Values estimated by a neural network for possibly hypothetical materials (not first-principles results):

rhombohedral Ba6Bi7O21 (space group R-3) | ML-r²SCAN | lowest plasmon 1.1 eV
monoclinic Pt2VO6 (space group C2/m) | ML-r²SCAN+U | electron density of states mass 3.6 m_e